Values estimated by a neural network (not calculations):

BHoO₃ [R-3c, rhombohedral] by ML-r2SCAN meta-GGA -> vibrational free energy at 50 K 92.7 meV atom⁻¹
monoclinic Ca$_{2}$TaMoO$_{6}$ [P2$_{1}$/m] by ML-r²SCAN+U -> vibrational free energy at 50 K 62.5 meV atom⁻¹
PbBAsS4 [Pnma] by ML-r²SCAN+rVV10 -> vibrational free energy at 50 K 47.1 meV atom⁻¹
K2Ca2Mg4TiF20 [C2/m] by ML-r2SCAN meta-GGA -> vibrational free energy at 50 K 50.8 meV atom⁻¹
Rb3TlS3 [C2/m] by ML-r²SCAN+rVV10 -> vibrational free energy at 50 K 20.7 meV atom⁻¹
monoclinic MgGe$_{3}$H$_{4}$N$_{6}$ [P2/c] by ML-r2SCAN meta-GGA -> vibrational free energy at 50 K 149.8 meV atom⁻¹
tetragonal CdZn$_{3}$O$_{4}$ [I$\bar{4}$2m] by ML-r2SCAN meta-GGA -> vibrational free energy at 50 K 55.6 meV atom⁻¹
monoclinic RbHf$_{3}$CuNiS$_{5}$O$_{2}$ [C2] by ML-r2SCAN meta-GGA -> vibrational free energy at 50 K 41.3 meV atom⁻¹
orthorhombic K$_{2}$ZrO$_{2}$(O$_{2}$) [Cmcm] by ML-r2SCAN meta-GGA -> vibrational free energy at 50 K 53.1 meV atom⁻¹
triclinic Y$_{5}$Co$_{2}$O$_{12}$ [P1] by ML-r²SCAN+U -> vibrational free energy at 50 K 66.5 meV atom⁻¹
tetragonal Zn$_{4}$Te$_{2}$SeO [I$\bar{4}$2m] by ML-r²SCAN+rVV10 -> vibrational free energy at 50 K 30.5 meV atom⁻¹
Sr4CaNb3O12 [Im-3m] by ML-r2SCAN meta-GGA -> vibrational free energy at 50 K 54.4 meV atom⁻¹
Na3Bi2InS6 [C2/m] by ML-r2SCAN meta-GGA -> vibrational free energy at 50 K 28.3 meV atom⁻¹
orthorhombic SmRhO$_{3}$ [Pnma] by ML-r2SCAN meta-GGA -> vibrational free energy at 50 K 63.0 meV atom⁻¹
Bi4Te3Se3 [R3m] by ML-r²SCAN+rVV10 -> vibrational free energy at 50 K 15.0 meV atom⁻¹
Sr5Ca3Te8 [R-3m] by ML-r²SCAN+rVV10 -> vibrational free energy at 50 K 18.8 meV atom⁻¹
Sn4Al2O [Fd-3m] by ML-r2SCAN meta-GGA -> vibrational free energy at 50 K 32.8 meV atom⁻¹
Cu2InAlTe2Ta2 [C2/c] by ML-r2SCAN meta-GGA -> vibrational free energy at 50 K 26.7 meV atom⁻¹
La2Ni2Pt [Immm] by ML-r2SCAN meta-GGA -> vibrational free energy at 50 K 17.5 meV atom⁻¹
CaPtSbO6 [P312] by ML-r2SCAN meta-GGA -> vibrational free energy at 50 K 67.4 meV atom⁻¹
orthorhombic Sr$_{4}$Sb$_{6}$O$_{13}$ [Amm2] by ML-r2SCAN meta-GGA -> vibrational free energy at 50 K 52.0 meV atom⁻¹
orthorhombic SrBeS$_{2}$ [Pna2$_{1}$] by ML-r2SCAN meta-GGA -> vibrational free energy at 50 K 48.3 meV atom⁻¹
triclinic Y$_{6}$Bi$_{17}$WO$_{36}$ [P1] by ML-r2SCAN meta-GGA -> vibrational free energy at 50 K 49.8 meV atom⁻¹
trigonal Yb$_{2}$O$_{2}$Se [P$\bar{3}$m1] by ML-r2SCAN meta-GGA -> vibrational free energy at 50 K 43.7 meV atom⁻¹
tetragonal Sr$_{2}$RuO$_{4}$ [I4$_{1}$/acd] by ML-r2SCAN meta-GGA -> vibrational free energy at 50 K 52.8 meV atom⁻¹
rhombohedral Ba$_{4}$Ta$_{2}$SO$_{12}$ [R3m] by ML-r2SCAN meta-GGA -> vibrational free energy at 50 K 64.2 meV atom⁻¹
monoclinic YZrF$_{7}$ [P2$_{1}$] by ML-r2SCAN meta-GGA -> vibrational free energy at 50 K 49.9 meV atom⁻¹
rhombohedral MgWF$_{6}$ [R$\bar{3}$] by ML-r2SCAN meta-GGA -> vibrational free energy at 50 K 52.5 meV atom⁻¹
rhombohedral LiErS$_{2}$ [R$\bar{3}$m] by ML-r2SCAN meta-GGA -> vibrational free energy at 50 K 35.4 meV atom⁻¹
hexagonal ThMn$_{3}$Ga$_{8}$ [P6$_{3}$/mmc] by ML-r2SCAN meta-GGA -> vibrational free energy at 50 K 27.0 meV atom⁻¹
Ac2O2S [P-3m1] by ML-r2SCAN meta-GGA -> vibrational free energy at 50 K 40.2 meV atom⁻¹
FrK2Au3Bi2 [R-3m] by ML-r²SCAN+rVV10 -> vibrational free energy at 50 K 10.4 meV atom⁻¹